hexagonal hafnium (#194), single copper impurity atom / ML-DFT (r2SCAN) / dissolution energy from the elemental solute: 0.66 eV
tetragonal GaNiRh2 (#123), (113) face / ML-DFT (r2SCAN) / H2O adsorption energy (r2SCAN): -0.49 eV